Learned estimates of DFT results for materials that may not exist (not first-principles results)

V3Se4 (space group R-3, no. 148), vacancy-mediated Se self-diffusion, path: the easiest by ML-r2SCAN on a learned potential's paths → barrier height for migration 1.4 eV
KAsSe2 (space group Cc), K migration by the interstitial mechanism, charge: 3, path: the easiest by ML-r2SCAN on a learned potential's paths → barrier height for migration 0.2 eV